# Properties predicted by machine learning for known or invented materials

amorphous B34Si28H22N16 at 2.609 g/cm³; ML-r²SCAN+rVV10 (remark: a learned potential made the glass); Young's modulus (Y): 208 GPa
a-Zr0.43Bi0.42Ti0.15O1.79; ML-r²SCAN+rVV10 (remark: a learned potential made the glass); Young's modulus (Y): 84 GPa
amorphous Al47Ta41H12 at 2.273 g/cm³; ML-r²SCAN+rVV10 (remark: a learned potential made the glass); Young's modulus (Y): 156 GPa
a-Zn0.83In0.14Ga0.03Ox; ML-r²SCAN+rVV10 (remark: a learned potential made the glass); Young's modulus (Y): 93 GPa
amorphous La45Hf31Si24 oxide; ML-r²SCAN+rVV10 (remark: a learned potential made the glass); Young's modulus (Y): 92 GPa
amorphous hafnium silicon aluminum oxynitride (Si/(Hf+Si+Al) = 0.14, Al/(Hf+Si+Al) = 0.09, N/(N+O) = 0.5); ML-r²SCAN+rVV10 (remark: a learned potential made the glass); Young's modulus (Y): 164 GPa
a-Si0.48Ge0.3Ta0.22O2.11; ML-r²SCAN+rVV10 (remark: a learned potential made the glass); Young's modulus (Y): 62 GPa
amorphous titanium hafnium oxynitride (Hf/(Ti+Hf) = 0.11, N/(N+O) = 0.64); ML-r²SCAN+rVV10 (remark: a learned potential made the glass); Young's modulus (Y): 165 GPa
amorphous Ti54Nb46 oxide; ML-r²SCAN+rVV10 (remark: a learned potential made the glass); Young's modulus (Y): 94 GPa
a-Hf0.96Nb0.04O2.02; ML-r²SCAN+rVV10 (remark: a learned potential made the glass); Young's modulus (Y): 149 GPa
a-Ti0.92Al0.08O1.96; ML-r²SCAN+rVV10 (remark: a learned potential made the glass); Young's modulus (Y): 127 GPa
a-Nb0.63Bi0.37O2.13; ML-r²SCAN+rVV10 (remark: a learned potential made the glass); Young's modulus (Y): 60 GPa